lanthanum oxysulfide (P-3m1, trigonal), temperature: 300 | ML-DFT-r2SCAN | isotopically pure average lattice thermal conductivity at 300 K (r2SCAN, BTE) 10.9 W/mK
Sr2SiO3F2 (I4/m, tetragonal) | ML-DFT-r2SCAN | isotopically pure average lattice thermal conductivity at 300 K (r2SCAN, BTE) 1.36 W/mK
Ca2Mg3U3Sn4S18 (P21/c, monoclinic), at 300 kelvin | ML-r²SCAN+rVV10 | lattice thermal conductivity without isotope scattering 1.04 W/mK
MgAl2Te4 (Aem2, orthorhombic), at 300 kelvin | ML-r²SCAN+rVV10 | lattice thermal conductivity without isotope scattering 5.1 W/mK